At the ML-r²SCAN level, TiPt8 on GaN(000-1) shows an energy per unit interface area of 0.68 J/m².